Source of all values: a machine-learned model estimating the named method's output, not calculations or measurements. Some random noise has been added.

Checked the ML-r2SCAN+rVV10 relaxed separation work (lower of the values for leaving the impurity on the film or on the substrate) for the Ti(0001)/HfC(001) (rock salt structure) interface with 8.4e14 Cl atoms per square centimetre (remark: this method has passed no lab check, and failed one on pairs that react) and got 0.6 J/m2.
The predicted work of separation (relaxed, with the impurity staying on whichever surface gives the lower energy) for Nb(110) on Zr-ended CaZrO3(010) (orthorhombic perovskite structure) with N at a dose of 3.1e14 cm^-2 trapped beneath the film (remark: not checked against measurements), using ML-r2SCAN, is 1.5 J/m2.
[ML-HSE06] The defect-pair binding energy for the nearest-neighbour pair of one Bi atom in place of a host N atom and Sb at a site normally held by Si in β-Si3N4 (remark: all defects neutral) is about 1.7 eV.
The short answer is that the ML-HSE06 defect binding energy (pair and separate parts all uncharged, positive means bound) for Se on the S sublattice and Cr at an interstitial site side by side in ZnS is about 0.8 eV.
For the Cl_i defect at the interface that SiGe(001) forms with Mo2C (ζ-Fe2N type) (remark: an idealized interface), the ML-r2SCAN interface segregation energy is about -2.96 eV.
ML-r2SCAN | the Mo(110)-on-Sr-ended orthorhombic perovskite-type SrHfO3(101) interface carrying 4.5e14 F atoms per square centimetre (remark: not checked against measurements) | separation energy per unit area (after relaxation, impurity kept on the side that minimizes the energy) | 0.7 J/m²
